Formula, Symmetry, System, Method, Remark, Result
N-terminated tungsten carbide-structured TaN(101̄2) with a CuAu(101) overlayer, -, -, ML-r2SCAN+rVV10, this method failed a lab check, work of separation 1.57 J/m²
CaTiO₃(001) with a Pb(111) overlayer, -, -, ML-r2SCAN+rVV10 with HSE06 band edges, -, electron barrier 0.29 eV
Al₄Zn₃Ga₂O₁₂(117), Fmmm, -, ML-r²SCAN, -, ionization energy 6.44 eV
Cd₂SeTe(110) covered by Ti₃AlC₂, -, -, ML-r2SCAN with HSE06 band edges, this method failed a lab check, electron barrier -0.27 eV
MoRh₂Pt₆, Cmmm, -, ML-r²SCAN, -, shear modulus 108 GPa
BiMg₂O₂(PO₄), Cmcm, (130) slab, an ML model of the study of adsorption in HSE06+D4 (starting from r2SCAN's structures), -, adsorption energy of H by HSE06+D4 0.62 eV
WSiO5, P4/n, (001) surface, ML-r²SCAN, -, surface energy 0.33 J/m2
beta-copper(II) niobate(010), -, -, ML-r²SCAN, -, adsorption energy of H by r2SCAN -0.60 eV